Compound  Symmetry  Theory  Static permittivity
CdCo2F6  No. 162  ML-r2SCAN+U and HSE06  6.4
cobalt dititanate (CoTi2O5)  No. 63  ML-r2SCAN+U and PBEsol+U  24